Task: estimate the ML-HSE06 on a learned potential's paths result for O vacancy hopping in NaLuS2O8 (space group #11) (ion charge: -2, path: the easiest).
Answer: migration barrier 0.61 eV

Q: What does ML-HSE06 on a learned potential's paths give for O vacancy hopping in ordered SrHf0.25Ti0.75O3 (space group #107) (ion charge: -2, path: the easiest)?
A: The migration barrier is 0.53 eV.

Task: estimate the ML-r2SCAN on a learned potential's paths result for Se vacancy hopping in SbAsSeS2 (space group #14) (ion charge: 1, path: the easiest).
Answer: migration barrier 0.89 eV

Q: What does ML-r2SCAN+rVV10 on a learned potential's paths give for Ag migration by the interstitial mechanism in AgPbGaSe3 (space group Cm) (charge: 1, path: the easiest)?
A: The migration barrier is 0.16 eV.